Estimates for ideal, clean interfaces

cubic YPt3(100)/cubic YB6(111) stack; ML-predicted r²SCAN+rVV10; interfacial work of separation: 3.3 J m-2
Ruddlesden-Popper Ba2ZrS4(001)/tetragonal Ca2ZnN2(001) stack; ML-predicted r²SCAN+rVV10; interfacial work of separation: 0.6 J m-2
Co(0001)/C54-structured TiSi2(010) stack; ML-predicted r²SCAN+rVV10 (remark: this method has passed no lab check, and failed one on pairs that react); interfacial work of separation: 3.8 J m-2
monoclinic TaSb2(001)/tetragonal Ba3SiO5(110) stack; ML-predicted r²SCAN+rVV10 (remark: this method failed a lab check: work of separation); interfacial work of separation: 1.9 J m-2